Calculated results with some random noise added

{"compound": "GaP", "space_group": "F-43m", "system": "Sn migration by the interstitial mechanism, zinc-blende, charge 0", "method": "approximate DFT-r2SCAN", "3D migration energy barrier E_m [eV]": 0.64}
{"compound": "ordered ferroelectric Hf0.5Zr0.5O2", "system": "Br_i migration, 1+ charge state", "method": "approximate DFT-r2SCAN", "migration energy along [0 0 1] [eV]": 1.09}
{"compound": "ZnO", "space_group": "P63mc", "system": "Ga migration by the interstitial mechanism, wurtzite, charge +3", "method": "approximate DFT-r2SCAN", "remark": "In r2SCAN a form with the displaced host atom further from the guest, or the host further rearranged, lies up to 0.3 eV below the lowest compact form", "ΔE_m for migration in the (0 0 1) plane [eV]": 1.14}
{"compound": "rhombohedral LaAlO3", "system": "H_i migration, 1+ charge state", "method": "approximate DFT-HSE06", "3D migration energy barrier E_m [eV]": 0.3}
{"compound": "θ-Al2O3", "system": "H_i migration, 1+ charge state", "method": "approximate DFT-r2SCAN", "migration energy along [0 1 0] [eV]": 0.43}
{"compound": "ZrO2", "space_group": "P21/c", "system": "He migration by the interstitial mechanism, monoclinic, charge 0", "method": "approximate DFT-r2SCAN", "ΔE_m for migration in the (1 0 0) plane [eV]": 1.62}
{"compound": "diamond-cubic Si", "system": "V_Si-mediated B_Si diffusion, neutral charge state, unpaired electrons: 1", "method": "approximate DFT-HSE06", "3D migration energy barrier E_m [eV]": 2.54}
{"compound": "polar orthorhombic HfO2", "system": "Ar_i migration, neutral charge state", "method": "approximate DFT-HSE06", "migration energy along [1 0 0] [eV]": 1.22}
{"compound": "TiO2", "space_group": "P42/mnm", "system": "N migration by the interstitial mechanism, rutile, charge +3", "method": "approximate DFT-r2SCAN", "3D migration energy barrier E_m [eV]": 1.31}